Within ML-HSE06 + spin-orbit coupling, the junction between Ga$_{0.1875}$In$_{0.8125}$As and In$_{0.25}$Ga$_{0.75}$As$_{0.3125}$Sb$_{0.6875}$, (001) orientation, at the in-plane lattice constant of In$_{0.625}$Al$_{0.375}$As is found to have a predicted energy gap of In$_{0.8125}$Ga$_{0.1875}$As of 0.407 eV.
Within ML-r2SCAN+rVV10, BaNiB (P4/nmm, #129) is found to have a figure of merit ρ$_{0λ}$ of 21.5 ×10⁻¹⁶ Ω m².
Within ML-r²SCAN, Cu$_{2}$Hg$_{4}$GeS$_{10}$ (I$\bar{4}$, #82) is found to have a highest longitudinal-optic mode frequency at the Brillouin zone centre of 396 cm^-1.
Within ML-r2SCAN+rVV10, Mo$_{15}$P$_{4}$H$_{6}$ (R$\bar{3}$m, #166) is found to have a total DOS at the Fermi energy of 0.512 per eV per atom.